Surrogate-model predictions for possibly hypothetical materials:

With ML-DFT (r2SCAN), we obtain for a neutral missing palladium atom in Pd₃Zr in No. 194 (palladium chemical potential at its upper limit) a change of net moment of 0.01 μB.
With ML-r2SCAN and PBEsol+U, we obtain for InMn₂O₄ in No. 88 a refractive index of 2.51.